Estimated by a model fitted to DFT

ML-predicted HSE06 predicts that the B–Zn complex (B_Si–Zn_Si) in 4H-carborundum [P6_3mc] has a binding energy of the complex (B_Si^-1 + Zn_Si^-2 ⇌ (B_Si–Zn_Si)^-3, positive means attraction) of -0.86 eV.
ML-predicted HSE06 gives the Cu–Zn complex (Cu_Al–Zn_Al) in α-aluminium oxide [R-3c] a binding energy of the complex (Cu_Al^0 + Zn_Al^0 ⇌ (Cu_Al–Zn_Al)^0, positive means attraction) of 0.4 eV.
estimated HSE06 gives the Ga–Nb complex (Ga_P–Nb_Ga) in GaP (gallium monophosphide) (remark: shallow levels aren't counted) a (+2/+1) charge transition level above the VBM of 0.16 eV.
estimated HSE06 predicts that the vacancy–Fe complex (V_Si–Fe_i) in Si (elemental silicon) has a binding energy of the complex (V_Si^-2 + Fe_i^0 ⇌ (V_Si–Fe_i)^-2, positive means attraction) of 1.92 eV.
ML-predicted HSE06 predicts that the Fe–Hf complex (Fe_Si–Hf_Si) in alpha-quartz silicon(IV) oxide [P3_221] has a binding energy of the complex (Fe_Si^0 + Hf_Si^0 ⇌ (Fe_Si–Hf_Si)^0, positive means attraction) of 0.29 eV.
ML-HSE06 predicts that interstitial Mo diffusion in ZnO (zinc monoxide) (q=+2) has a migration barrier of 1.16 eV.
ML-predicted HSE06 gives Co migration by the interstitial mechanism in HfO2 [P21/c] (monoclinic, charge +3) a migration barrier of 3.72 eV.
surrogate HSE06 predicts that B on Zr's site next to Cu on Zr's site in monoclinic ZrO2 [P21/c] (remark: shallow levels aren't counted) has a (0/-1) charge transition level above the VBM of 1.12 eV.
ML-estimated HSE06 gives the Mn–vacancy complex (Mn_Si–V_Si) in β-trisilicon tetranitride a binding energy of the complex (Mn_Si^0 + V_Si^-2 ⇌ (Mn_Si–V_Si)^-2, positive means attraction) of 1.16 eV.
ML-HSE06 gives the Mg–Te complex (Mg_C–Te_C) in diamond (carbon) (remark: shallow levels aren't counted) a (+2/+1) charge transition level below the CBM of 3.96 eV.
ML-HSE06 gives the Co–Li complex (Co_i–Li_i) in GaN (gallium mononitride) a binding energy of the complex (Co_i^+1 + Li_i^+1 + 2 e⁻ ⇌ (Co_i–Li_i)^0, positive means attraction) of -0.18 eV.
estimated HSE06 gives the B–Cu complex (B_Mg–Cu_i) in MgO (magnesium monoxide) (remark: shallow levels aren't counted) a (+3/+2) charge transition level above the VBM of 1.96 eV.
ML-estimated HSE06 predicts that Al on B's site next to interstitial Cr in h-BN [P63/mmc] has a binding energy of the complex (E_F at the VBM, positive means attraction) of 0.64 eV.
ML-predicted HSE06 gives the K–Si complex (K_Al–Si_Al) in AlN (aluminium nitride) a binding energy of the complex (E_F at midgap, positive means attraction) of 1.31 eV.
ML-HSE06 predicts that Ga on Si's site next to P on Hf's site in HfSiO4 [I41/amd] (remark: shallow levels aren't counted) has a (+2/+1) charge transition level above the VBM of 0.07 eV.
ML-predicted HSE06 gives O on Hf's site next to Si on Zr's site in HfZrO4 [Pc] (an ordered alloy) a binding energy of the complex (O_Hf^-2 + Si_Zr^0 ⇌ (O_Hf–Si_Zr)^-2, positive means attraction) of 0.87 eV.
ML-HSE06 gives the Ba–Cl complex (Ba_Ge–Cl_i) in hexagonal germanium oxide (remark: shallow levels aren't counted) a (+3/+2) charge transition level above the VBM of 0.11 eV.
ML-estimated HSE06 predicts that Ni on In's site next to interstitial vanadium (V, which isn't a vacancy) in bixbyite In2O3 [Ia-3] has a binding energy of the complex (neutral pair from neutral constituents, positive means attraction) of 2.61 eV.
ML-predicted HSE06 gives the C–Lu complex (C_O–Lu_Si) in ZrSiO4 (zirconium(IV) silicate) [I4_1/amd] (remark: shallow levels aren't counted) a (-2/-3) charge transition level above the VBM of 4.52 eV.
surrogate HSE06 gives the Na–Zr complex (Na_W–Zr_W) in tungstenite (tungsten(IV) sulfide) [P6_3/mmc] a binding energy of the complex (E_F at midgap, positive means attraction) of 0.13 eV.
ML-predicted r2SCAN predicts that interstitial Na diffusion in bixbyite yttrium(III) oxide (q=+1) has a migration barrier of 1.41 eV.